A machine-learned model estimated all of the following values to approximate the stated functional; they are not calculations or measurements. Some random noise has been added.

Estimated r2SCAN+rVV10 predicts the work of adhesion (energy per area to part the interface into relaxed surfaces, leaving the impurity where the energy is lower) for a layer of Fe(110) on a substrate of Zr-ended ZrB2(0001) (aluminium diboride structure) with Mn impurities at 9.6e14 cm⁻² sandwiched between them (remark: this method has passed no lab check, and failed one on pairs that react) to be about 4.69 J/m².
Evaluating the relaxed work of separation for Mg(0001) bonded to TiC(001) (rock salt structure) with Cl at 0.50 monolayer coverage in between (remark: not checked against measurements) with estimated r2SCAN gives about 0.7 J/m².
Within estimated r2SCAN, the work of separation after relaxation for Sc(0001) in contact with TaN-ended ε-Fe2N-type Ta2N(11-21) across an interface containing 9.8 atoms of Cl per square nanometre (remark: not checked against measurements) comes to 0.57 J/m2.
Going by estimated r2SCAN, the interfacial work of separation (both surfaces relaxed, impurity retained by the one that binds it more strongly) for the Ni(111)-on-Y2O3(110) (bixbyite structure) interface carrying H at a coverage of 1/4 ML (remark: not checked against measurements) should be 1.3 J/m².
Our estimated r2SCAN+rVV10 estimate of the relaxed work of adhesion for Au(111) on Ti-ended aluminium diboride-type TiB2(0001) with 7.2e14 atoms/cm² of Mg between them (remark: this method has passed no lab check, and failed one on pairs that react) is 3.2 J/m².
The estimated r2SCAN film-substrate work of separation (including relaxation, with the impurity remaining on the surface where it is more stable) for an interface holding 1.00 ML of Cl between W(110) and Sr-ended cubic perovskite-type SrVO3(001) (remark: not checked against measurements) is 1.6 J/m2.
We report the estimated r2SCAN+rVV10 relaxed work of separation (cost per unit area of detaching the film, with the impurity on the more favourable face) for the interface between Ta(110) and N-ended Ta2N(-12-11) (ε-Fe2N structure) containing 1.1e15 atoms/cm² of H (remark: this method has passed no lab check, and failed one on pairs that react) as 3.14 J/m2.
Applied to W(110) on andalusite-type Al2SiO5(001) with a sheet density of 8.2e14 Si atoms per cm² where the two meet (remark: this method failed a lab check: a work of adhesion's change between two substrates), estimated r2SCAN+rVV10 gives the film-substrate work of separation (including relaxation, with the impurity remaining on the surface where it is more stable) as about 1.30 J/m².
Density functional theory with estimated r2SCAN puts the relaxed separation energy per unit area for the Li(110)-on-Si3N4(0001) (α-silicon nitride structure) interface carrying 8.7e14 O atoms per square centimetre (remark: not checked against measurements) at about 0.5 J/m2.
When Ru(0001) on SiO2(101) (α-cristobalite structure) with N at an areal density of 3.7 nm^-2 trapped beneath the film (remark: this method failed a lab check: a work of adhesion's change between two substrates) is treated with estimated r2SCAN+rVV10, the relaxed interfacial work of separation is about 0.3 J/m2.
Next is the Ir(001)/rutile-type RuO2(110) interface after the addition of H at an areal density of 8.9 nm^-2 (remark: this method has passed no lab check, and failed one on pairs that react), where estimated r2SCAN+rVV10 puts the interfacial work of separation (both surfaces relaxed, impurity retained by the one that binds it more strongly) at 1.53 J/m².
The relaxed separation energy per unit area obtained with estimated r2SCAN for a film of Ta(110) on N-ended ε-Fe2N-type Ta2N(-12-11) with 4.9 atoms of C per square nanometre at the interface (remark: not checked against measurements) is 3.8 J/m2.
For the work of separation (relaxed, with the impurity staying on whichever surface gives the lower energy) for Ag(111) on Ta3N5(110) (pseudobrookite structure) with S at an areal density of 4.4 nm^-2 between them (remark: this method failed its lab check), the estimated r2SCAN+rVV10 value is 0.62 J/m².
For the Ag(111)/N-ended ε-Fe2N-type Ta2N(-12-11) interface with O at 0.87 monolayer coverage (remark: this method has passed no lab check, and failed one on pairs that react), the estimated r2SCAN+rVV10 relaxed work of separation (cost per unit area of detaching the film, with the impurity on the more favourable face) is about 1.0 J/m².
For the Ag(111)/W2C(101) (ζ-Fe2N structure) stack with 9.4 atoms/nm² of O between the layers (remark: this method has passed no lab check, and failed one on pairs that react), the relaxed separation energy per unit area at the estimated r2SCAN+rVV10 level of theory is 0.82 J/m2.
If estimated r2SCAN is used for the Ni(001)-on-Pd-ended PdCoO2(0001) (delafossite structure) interface carrying 10.4 atoms of S per square nanometre (remark: not checked against measurements), the resulting work of adhesion (energy per area to part the interface into relaxed surfaces, leaving the impurity where the energy is lower) is about 2.6 J/m2.
